Estimated by a model fitted to DFT

With estimated HSE06 hybrid DFT, we obtain for Cr at an interstitial site paired with Fe at an interstitial site in zinc blende gallium antimonide a pairing energy (> 0 is attractive) for neutral pair from neutral constituents of 0.39 eV.

With ML-HSE06 hybrid DFT, we obtain for a Te-on-O substitution paired with F at an interstitial site in quartz (silica) (space group P3221, No. 154) a pairing energy (> 0 is attractive) for neutral pair from neutral constituents of 2.44 eV.

With estimated HSE06 hybrid DFT, we obtain for a Si-on-O substitution paired with N at an interstitial site in monoclinic hafnium oxide (space group P21/c, No. 14) a pairing energy (> 0 is attractive) for neutral pair from neutral constituents of 3.45 eV.

Calculations on Ba on In's site next to Li on Zn's site in InGaZnO4 (space group P2/m) (an ordered alloy) with ML-estimated HSE06 hybrid DFT yield a pairing energy (> 0 is attractive) for Ba_In^1- + Li_Zn^1- -> (Ba_In-Li_Zn)^2- of -0.26 eV.

Calculations on an Al-on-Zr substitution paired with C at an interstitial site in monoclinic zirconia with ML-HSE06 hybrid DFT yield a pairing energy (> 0 is attractive) for Al_Zr^1- + C_i^2+ -> (Al_Zr-C_i)^1+ of 2.12 eV.

With surrogate HSE06 hybrid DFT, we obtain for a N-on-O substitution paired with a Sb-on-Al substitution in alpha-alumina a pairing energy (> 0 is attractive) for N_O^0 + Sb_Al^2+ -> (N_O-Sb_Al)^2+ of 0.43 eV.

Calculations on a N antisite on the Al site paired with Cr at an interstitial site in wurtzite aluminum nitride with ML-estimated HSE06 hybrid DFT yield a pairing energy (> 0 is attractive) for neutral pair from neutral constituents of 4.83 eV.

Calculations on Ag on W's site next to C on S's site in 2H-WS2 (space group P63/mmc) with ML-estimated HSE06 hybrid DFT yield a pairing energy (> 0 is attractive) for Ag_W^0 + C_S^0 -> (Ag_W-C_S)^0 of 0.92 eV.

With surrogate HSE06 hybrid DFT, we obtain for a La-on-Ga substitution paired with C at an interstitial site in beta-gallium oxide (space group C2/m, No. 12) a pairing energy (> 0 is attractive) for Fermi level in the middle of the gap of 0.12 eV.

With surrogate HSE06 hybrid DFT, we obtain for a Ga-on-Zr substitution paired with a Te-on-O substitution in HZO (space group Pc, No. 7) (ordered alloy structure) a pairing energy (> 0 is attractive) for Ga_Zr^1- + Te_O^2- -> (Ga_Zr-Te_O)^3- of 1.11 eV.

With ML-predicted HSE06 hybrid DFT, we obtain for interstitial Cr next to interstitial Li in zinc-blende ZnS (space group F-43m) a pairing energy (> 0 is attractive) for Cr_i^2+ + Li_i^1+ -> (Cr_i-Li_i)^3+ of -0.68 eV.

With ML-HSE06 hybrid DFT, we obtain for a substitutional Au impurity paired with a substitutional F impurity in diamond cubic silicon (space group Fd-3m, No. 227) a pairing energy (> 0 is attractive) for Fermi level at the valence band maximum of 1.82 eV.

Calculations on a Ca-on-La substitution paired with a Li-on-Al substitution in rhombohedral perovskite lanthanum aluminate with ML-predicted HSE06 hybrid DFT yield a pairing energy (> 0 is attractive) for Ca_La^0 + Li_Al^2+ -> (Ca_La-Li_Al)^2+ of 0.53 eV.

With ML-predicted HSE06 hybrid DFT, we obtain for Li at an interstitial site paired with Mn at an interstitial site in wurtzite gallium nitride (space group P63mc, No. 186) a pairing energy (> 0 is attractive) for Li_i^1+ + Mn_i^0 + e⁻ -> (Li_i-Mn_i)^0 of 0.29 eV.

With ML-HSE06 hybrid DFT, we obtain for Br on O's site next to Ca on Cu's site in Cu2O (space group Pn-3m) a pairing energy (> 0 is attractive) for Br_O^1+ + Ca_Cu^1+ -> (Br_O-Ca_Cu)^2+ of -0.29 eV.

With ML-HSE06 hybrid DFT, we obtain for a vacancy of N next to a vacancy of Si in β-Si3N4 (space group P63/m) a pairing energy (> 0 is attractive) for Va_N^1- + Va_Si^4- -> (Va_N-Va_Si)^5- of -0.39 eV.